At the ML-r2SCAN+rVV10 level, NH4Be2(BO3)Cl2 [R3] shows a highest long-wavelength LO phonon frequency ω_LO of 3698 cm⁻¹.

According to ML-r2SCAN, K2U7Zn2GeO25 [P-1] has a highest long-wavelength LO phonon frequency ω_LO of 874 cm⁻¹.